Au5Sn in contact with InGaP2(001)
functional: ML-r²SCAN
interface energy: 0.26 J/m²

PtPb4 on diamond(111)
functional: ML-r²SCAN
interface energy: 3.92 J/m²